# Surrogate-model predictions for materials that may not exist

We ran ML-r2SCAN on Lu2PtN2 (I4/mmm) and found that its electron-phonon resistivity at 300 K is 22.4 micro-ohm cm.
When Sc and Sn on each other's sites in ScFeSn (F-43m) (charge: 0) is calculated with ML-r2SCAN, the formation energy of a close antisite pair is 1.95 eV.
When P6_3/mmc Mg(0001) deposited on R-3c AlF3(01-12) is calculated with ML-r²SCAN+rVV10 (remark: this method failed a lab check), the ideal work of separation (W_sep) is 0.49 J m-2.
When Mg4Ag2ZnGa2 (P-1) is calculated with ML-r2SCAN, the free-carrier plasma frequency is 5.47 eV.
We ran ML-HSE06 on Cl on O's site in SmOCl (P4/nmm) (remark: further charges may be stable; 4f levels left out) and found that its charge-state transition level (0/1+) referenced to the VBM is 5.74 eV.
When tetragonal Cs2ZnSn (I4_1/amd) is calculated with ML-r2SCAN, the bulk modulus is 11.2 GPa.
When Mg migration by the vacancy mechanism in MgThO3 (Pnma) (charge: 2, path: the easiest) is calculated with ML-HSE06 on a learned potential's paths, the E_mig is 2.69 eV.
We ran ML-r²SCAN+U on Ge8HgMn7S16 (P-1) and found that its bulk modulus is 40.3 GPa.